ML-r2SCAN+rVV10 gives the P42/nmc ZrO2(100)/Fd-3m MgAl2O4(111) interface (remark: this method failed a lab check) a work of separation of 3.2 J/m².

ML-r2SCAN+rVV10 gives the C2/c Nb2O5(100)/Pnma Ca2Ge(011) interface (remark: this method failed a lab check) a work of separation of 1.8 J/m².